Predictions of a model fitted to DFT.

Calculations on K2Ag2HgCl6 [C2/m] with ML-r2SCAN+rVV10 shifted to the HSE06 gap yield a refractive index n (λ = 589 nm) of 1.86.
With ML-DFT-r2SCAN, we obtain for Hf6CuNi2Ag2Au [Imma] a mean atomic volume of 17.9 Å³ per atom.
With ML-DFT-r2SCAN, we obtain for NiGe3 [C2/m] an absolute DOS spin polarization at EF of 2.2 %.
Calculations on KTlUCl6 [P-31c] with ML-r2SCAN+rVV10 yield a predicted minimum vertical gap between the valence and conduction bands of 1.28 eV.
Calculations on Pb3SnTi2O9 [Pmm2] with ML-DFT-r2SCAN yield a 33 component of the elastic stiffness tensor in Voigt notation of 99 GPa.
With ML-r2SCAN+rVV10 shifted to the HSE06 gap, we obtain for Er5N2Br9 [P21/c] a direct absorption onset at α = 10 μm⁻¹ of 4.85 eV.
Calculations on Sr2BiZnN [P4/mmm] with ML-DFT-r2SCAN yield an absorption cross section per particle volume (C_abs/V) for a small sphere immersed in water, 700 to 1350 nm of 4.19 μm²/μm³.
Calculations on Sm2Ti2O7 [P21] with ML-r2SCAN shifted to the HSE06 gap yield a n∞ of 2.17.
Calculations on Na2InGaO4 [I-42m] with ML-DFT-HSE06 yield a predicted SOC-corrected minimum direct gap of 3.48 eV.
Calculations on AgK2GaAs2 [Ibam] with ML-r2SCAN+rVV10 yield an effective mass of holes in the c direction of 0.45 m0.
With ML-DFT-r2SCAN, we obtain for InSnF5 [P42/mbc] a predicted minimum vertical gap between the valence and conduction bands of 3.59 eV.
With ML-r2SCAN+U, we obtain for Mn(SO2)2(BF6)2 [P21/c] a vib. free energy (50 K) of 81.2 meV/atom.
Calculations on Y3Ru(VO4)4 [P1] with ML-DFT-r2SCAN yield a maximum local magnetic moment of 0.75 μB.
With ML-DFT-HSE06, we obtain for Ca12Al14O33 [I-4] a ρ_calc of 2.56 g/cm3.
With ML-DFT-r2SCAN, we obtain for a neutral Te vacancy in Y4Zr2Bi3Te3 [Aea2] (Te-rich) a change in net magnetic moment of 0.00 μB.
Calculations on BaCaTiS4 [P-1] with ML-DFT-r2SCAN yield a r2SCAN-calculated gap in the absence of spin-orbit effects of 2.36 eV.